crystal  symmetry  system  theory  remark  result
LaCoGa3  Pbcm, No. 57  (100) facet  ML-r2SCAN meta-GGA  -  work function 3.8 eV
Cs4Na3Ti3Se9S3  P-1, No. 2  (010) facet  ML-r2SCAN+rVV10  -  surface energy 0.2 J/m2
Ca6Pd5In  Immm, No. 71  (100) facet  ML-r2SCAN meta-GGA  -  work function 3.0 eV
AlZn2Ga3S8  Amm2  -  ML-r2SCAN+rVV10  -  mean lattice thermal conductivity with one isotope of each element at 300 K by the Boltzmann equation in r2SCAN 10 W/(m K)
Si3Zr5N8  R-3m, No. 166  (01-12) facet  ML-BEEF-vdW, on RPBE's structures  -  adsorption energy of Cl by BEEF-vdW -2.1 eV
cesium metatitanate  Cmce, No. 64  -  ML-r2SCAN+U  -  shear modulus 12 GPa
amorphous Zr0.8Nb0.2O2.1/InGaP2 interface  -  -  ML-r2SCAN with hybrid band edges  a learned potential made the glass; this method failed a lab check  electron barrier 1.1 eV
FrDyO4  P4/nbm  N on O's site  ML-HSE06 hybrid DFT  further charges may be stable; 4f levels left out  transition level above valence band (0/-1) 2.6 eV
Zn0.6875Cd0.3125Se/AlAs0.875P0.125 heterostructure on a (001) GaAs substrate  -  -  ML-HSE06 + spin-orbit coupling  this method failed a lab check  hole barrier from the first layer into the second -0.3 eV
NaAl2PN4  I-42m, No. 121  -  ML-r2SCAN meta-GGA  -  hole mass 1.6 m_e
C2/c PrNbO4(010) on F-43m SiC(110)  -  -  ML-r2SCAN+rVV10 with HSE06 band edges  4f levels left out  valence offset (film less substrate) -2.7 eV
ErHSe  Fmm2, No. 42  -  ML-r2SCAN and r2SCAN+rVV10  -  electronic permittivity 7.8
K2FePu3O12  C2/m  -  ML-r2SCAN meta-GGA  -  hole mass 5 m_e
Sb (0001) deposited on VN (001)  -  -  ML-r2SCAN+rVV10  this method failed a lab check  work of separation 0.6 J/m²
P in Mo at 500 K  -  -  ML-r2SCAN meta-GGA  -  free energy of segregation to grain boundaries -1.8 eV
TcMn6Al5  Cmmm, No. 65  (010) facet  ML-RPBE  -  adsorption energy of H by RPBE -0.3 eV
AgMg(110) on SnO(001) (litharge structure)  -  -  ML-r2SCAN+rVV10  this method failed a lab check  work of separation 0.7 J/m²
Na2PbSnF6  R3  -  ML-HSE06 hybrid DFT  -  predicted band gap 5.0 eV
glassy Al17Ir14N38W31  -  -  ML-r2SCAN meta-GGA  a learned potential made the glass  formation energy -0.3 eV/atom
Na2ZnGeS4  I-4, No. 82  (100) facet, from the bulk band edges  ML-HSE06 hybrid DFT  -  ionization energy 7.3 eV
FeNiAs2IrAu  P-6m2  -  ML-r2SCAN meta-GGA  -  plasma frequency 2.9 eV
Al7BN8  P3m1, No. 156  -  ML-r2SCAN meta-GGA  -  mean electron effective mass 0.5 m_e
hexagonal MgB2 (10-10)/orthorhombic Ge2ON2 (110) stack  -  -  ML-r2SCAN+rVV10  this method failed a lab check  work of separation 3.0 J/m²
La3HfAlNi7P6  Cm, No. 8  -  ML-r2SCAN meta-GGA  -  shear modulus 67 GPa
PdAs2 on Si(001), with segregated In  -  -  ML-r2SCAN meta-GGA  -  interface energy 0.7 J/m²
Al7RhO12  P-1  (110) surface  an ML model of the study of adsorption in HSE06+D4 (starting from r2SCAN's structures)  -  adsorption energy of H by HSE06+D4 -0.8 eV
Zn4Se3Cl2  Pmn2_1, No. 31  (010) facet  ML-r2SCAN+rVV10  -  surface energy 0.3 J/m2
RbHgRhF6  Pm, No. 6  -  ML-r2SCAN meta-GGA  -  hole mass 14 m_e
Cmcm CrB(021) on F-43m ZnS(110)  -  -  ML-r2SCAN+rVV10 with HSE06 band edges  this method failed a lab check  electron barrier 1.1 eV
Tb9NbAl5C6  Immm, No. 71  -  ML-r2SCAN meta-GGA  -  phonon-limited resistivity at 300 K 106 μΩ cm
interface between YIr2 and AlGaN2 (000-1)  -  -  ML-r2SCAN with HSE06 band edges  this method failed a lab check  electron barrier 1.2 eV
layered LiNbO2 (0001)/tetragonal MgF2 (100) interface  -  -  ML-r2SCAN+rVV10 with HSE06 band edges  -  valence offset (film less substrate) 7.0 eV